Estimates for ideal, clean interfaces

Within ML-estimated r2SCAN+rVV10, bismuth(0001)/cobalt monosilicide (001) (remark: this method has passed no lab check, and failed one on pairs that react) is found to have a work of separation of 1 J/m².